| formula | symmetry | case | method | remark | E_vac − E_CBM [eV] |
|---|---|---|---|---|---|
| GdYO₃ | Ia3̄ | (110) facet, from the bulk band edges | ML-hybrid DFT (HSE06) | - | 0.30 |
| Ag₂ZrF₈ | P3̄m1 | (101̄6) facet, from the bulk band edges | ML-hybrid DFT (HSE06) | - | 6.67 |
| BaSrAlInSe₅ | P2₁/c | (100) facet, from the bulk band edges | ML-hybrid DFT (HSE06) | - | 3.26 |
| Bi2CoFeO6 | R3 | (10-17) surface, from the bulk band edges | ML-DFT (r2SCAN) | - | 4.07 |
| Ag5InF8 | C2/m | (20-1) surface, from the bulk band edges | ML-DFT (r2SCAN) | - | 5.70 |
| POF | P2₁ | (101̄) facet, from the bulk band edges | ML-hybrid DFT (HSE06) | - | 2.09 |
| Bi₂LaIrO₆ | C2/m | (001) facet, from the bulk band edges | ML-DFT (r2SCAN) | - | 2.12 |
| LaBS₂ | P1̄ | (011̄) facet, from the bulk band edges | ML-DFT (r2SCAN) | - | 3.34 |
| cesium tetrabromozincate (Cs₂ZnBr₄) | Pnma | (010) facet, from the bulk band edges | ML-hybrid DFT (HSE06) | - | 2.16 |
| Mn₄Te₃Se | P6̄m2 | (101̄2) facet, from the bulk band edges | ML-DFT (r2SCAN) | - | 4.09 |
| strontium iodide (SrI₂) | P4/nnc | (110) facet, from the bulk band edges | ML-hybrid DFT (HSE06) | - | 2.05 |
| BaGe7P12 | R-3 | (02-21) surface, from the bulk band edges | ML-hybrid DFT (HSE06) | - | 3.51 |
| Ga2AsN | P-4m2 | (210) surface, from the bulk band edges | ML-hybrid DFT (HSE06) | - | 4.37 |
| Rb3AlAs2 | P21/c | (10-1) surface, from the bulk band edges | ML-hybrid DFT (HSE06) | - | 1.09 |
| Ga₃YO₆ | P1̄ | (11̄0) facet, from the bulk band edges | ML-DFT (r2SCAN) | - | 3.69 |
| SrZn₁₅S₁₆ | P2₁ | (101) facet, from the bulk band edges | ML-hybrid DFT (HSE06) | - | 3.25 |
| lanthanum diselenide (LaSe₂) | C2/c | (111̄) facet, from the bulk band edges | ML-hybrid DFT (HSE06) | - | 4.40 |
| Ga₂Te₄S₁₁ | P2₁/c | (100) facet, from the bulk band edges | ML-hybrid DFT (HSE06) | - | 4.26 |
| Bi₆WO₁₂ | R3̄ | (101̄4) facet, from the bulk band edges | ML-hybrid DFT (HSE06) | - | 2.05 |
| praseodymium gallate (PrGaO₃) | R3̄c | (101̄4) facet, from the bulk band edges | ML-hybrid DFT (HSE06) | 4f levels left out | 2.02 |
| indium(III) oxide (In₂O₃) | I4₁/amd | (110) facet, from the bulk band edges | ML-DFT (r2SCAN) | - | 4.81 |
| PSe₄ | C2/c | (111̄) facet, from the bulk band edges | ML-r2SCAN+rVV10 | - | 4.27 |
| CaMn₃(P₂O₇)₂ | P2₁/c | (100) facet, from the bulk band edges | ML-hybrid DFT (HSE06) | - | 2.56 |
| C₁₄H₁₆CoP₆Se₂ | Cmc2₁ | (130) facet, from the bulk band edges | ML-r2SCAN+rVV10 | - | 3.44 |